Within ML-r2SCAN+rVV10, P4/mbm RbAlF4(001) on P63/mmc BaAgSb(10-10) is found to have an interfacial dipole shift of -1.17 eV.
Within ML-r2SCAN meta-GGA, La3CoC4 in C2/m is found to have a universal anisotropy index (5G_V/GR + KV/KR − 6) of 4.5.
Within ML-r2SCAN meta-GGA, orthorhombic Li4SnO4 in Cmcm, orthorhombic (T = 300 K) is found to have a median lifetime of the phonons responsible for heat conduction of 12.1 ps.
orthorhombic RbCa2S3 in Cmcm, orthorhombic was studied in ML-r2SCAN+rVV10, where its net spin moment equals 0.000 Bohr magnetons per atom.
Within ML-r2SCAN+rVV10, W(110) on top of corundum-type In2O3(11−20) is found to have an interfacial distance of 1.16 Å.
Fm-3m Pt(110) on R3m Sb2TeSe2(0001) was studied in ML-r2SCAN+rVV10 with HSE06 band edges (remark: this method failed a lab check), where its hole Schottky barrier equals 0.47 eV.
Within ML-PBEsol+U, monoclinic Cu2Zr3O8 in C2/m, monoclinic is found to have a largest ωLO among the polar modes of 715 cm^-1.
monoclinic AlCoP in P2_1/m, monoclinic was studied in ML-r2SCAN meta-GGA, where its solar absorptance of an opaque sample equals 52.9 %.